These calculated values have been blurred a little, so none is exact

Calculations on a defect pair of substitutional barium on the hafnium site and substitutional tin on the hafnium site in monoclinic HfO2 with approximate HSE (remark: the host may rearrange around Ba_Hf–Sn_Hf(+1); a lower state of Ba_Hf–Sn_Hf(+1) may be missing; the host may rearrange around Ba_Hf(+1); a lower state of Ba_Hf(+1) may be missing) yield a binding energy E_b ((Ba_Hf-Sn_Hf)^{+} formed from Ba_Hf^{+} + Sn_Hf^{0}, positive means attraction) of 0.72 eV.

With approximate HSE, we obtain for a defect pair of substitutional magnesium on the gallium site and the hydrogen interstitial in zinc blende GaAs a binding energy E_b ((Mg_Ga-H_i)^{0} formed from Mg_Ga^{-} + H_i^{+}, positive means attraction) of 0.28 eV.